{"compound": "amorphous Si49La37Zr14 oxynitride with 43% N", "method": "ML-r2SCAN+rVV10", "remark": "a learned potential made the glass", "modulus of elasticity [GPa]": 105}
{"compound": "amorphous magnesium aluminum silicon oxide (Al/(Mg+Al+Si) = 0.36, Si/(Mg+Al+Si) = 0.27)", "method": "an ML model of a learned potential", "density [g/cm^3]": 2.7}
{"compound": "a-SiAlCaON (32 at.% Si, 8.1 at.% Al, 2.6 at.% Ca, 14.9 at.% O and 42.5 at.% N)", "method": "ML-r2SCAN+rVV10", "remark": "a learned potential made the glass", "modulus of elasticity [GPa]": 199}
{"compound": "Ca3In2O12Si3", "space_group": "#230", "system": "F-for-O substitution (F_O)", "method": "ML-r2SCAN with HSE06 band edges", "remark": "further charges may be stable", "charge-state transition level (+1/0) referenced to the VBM [eV]": 4.9}
{"compound": "body-centered cubic aluminum", "system": "Pd at infinite dilution", "method": "ML-DFT-r2SCAN", "solution energy referenced to the solute's elemental chemical potential [eV]": -1.6}
{"compound": "PtAl2 on top of BP(001)", "method": "ML-r2SCAN with HSE06 band edges", "remark": "this method failed a lab check", "φBn [eV]": 1.3}
{"compound": "Cs4Mg2Se19Si4Sn3Sr", "space_group": "#4", "method": "ML-DFT-HSE06", "predicted electronic band gap [eV]": 2.7}
{"compound": "Os(0001)/orthorhombic perovskite-type LaGaO3(010) stack", "method": "ML-r2SCAN+rVV10 with HSE06 band edges", "φBn [eV]": 2.7}